{"compound": "La3Sn3PdPt3Pb6", "space_group": "Amm2", "method": "ML-r²SCAN", "Pugh's ductility index (B/G)": 2.76}
{"compound": "Y6SnK5", "space_group": "C2/m", "method": "ML-r²SCAN", "Pugh's ductility index (B/G)": 1.75}
{"compound": "Cu2AgBS4", "space_group": "I-4", "method": "ML-r²SCAN", "Pugh's ductility index (B/G)": 4.25}
{"compound": "NiSnHgF8", "space_group": "P42/mmc", "method": "ML-r2SCAN+U", "Pugh's ductility index (B/G)": 3.40}
{"compound": "CaMg2Ag3P3Rh6", "space_group": "P4/nmm", "method": "ML-r²SCAN", "Pugh's ductility index (B/G)": 2.50}
{"compound": "UPt3B2", "space_group": "P6/mmm", "method": "ML-r²SCAN", "Pugh's ductility index (B/G)": 2.84}
{"compound": "Sc3WRe5", "space_group": "P63/mcm", "method": "ML-r²SCAN", "Pugh's ductility index (B/G)": 2.92}
{"compound": "Ba18SnRh6", "space_group": "P4/mmm", "method": "ML-r²SCAN", "Pugh's ductility index (B/G)": 1.97}
{"compound": "LaSc2S3", "space_group": "P-3m1", "method": "ML-r²SCAN", "Pugh's ductility index (B/G)": 1.88}
{"compound": "Ca2Pd2In", "space_group": "C2/c", "method": "ML-r²SCAN", "Pugh's ductility index (B/G)": 2.44}
{"compound": "W2Ga5", "space_group": "P4/mbm", "method": "ML-r²SCAN", "Pugh's ductility index (B/G)": 1.99}
{"compound": "Pt3Ag7", "space_group": "C2/m", "method": "ML-r²SCAN", "Pugh's ductility index (B/G)": 3.49}
{"compound": "Lu2ScCu6Ru3O18", "space_group": "C2/c", "method": "ML-r²SCAN", "Pugh's ductility index (B/G)": 2.27}
{"compound": "Tb2Fe3Cu5", "space_group": "P4/mnc", "method": "ML-r²SCAN", "Pugh's ductility index (B/G)": 2.74}
{"compound": "Zr2TiAg", "space_group": "Fmmm", "method": "ML-r²SCAN", "Pugh's ductility index (B/G)": 2.68}
{"compound": "Al9Co2Cu14Ni7", "space_group": "R3m", "method": "ML-r²SCAN", "Pugh's ductility index (B/G)": 2.55}